Machine-learning estimates for known or invented materials.

We ran ML-r²SCAN on ReB (space group Pmmn, No. 59) and found that its S-wave velocity V$_S$ is 3.71 km/s. When In$_9$CuSi$_2$Bi$_3$ (space group C2, No. 5) is calculated with ML-r2SCAN+rVV10, the S-wave velocity V$_S$ is 1.33 km/s.